Surrogate-model predictions for real and hypothetical materials (not calculations).

crystal & space group & method & highest plasma frequency ω_p in any direction [eV] \\
\hline
Sc-Pd-Zn compound Sc₄Pd₃Zn & Pmmm, orthorhombic & ML-r2SCAN meta-GGA & 5.61 \\